Approximate values from a learned model for known or invented materials (not first-principles results):

At the ML-hybrid DFT (HSE06) level, orthorhombic Ca5Mg4V6O24 (Fddd) shows a formation energy of -2.84 eV/atom.
At the ML-DFT (r2SCAN) level, the (01-15) surface of rhombohedral Y6Ni7B4Rh7 (R-3m) shows a surface energy of 1.94 J/m2.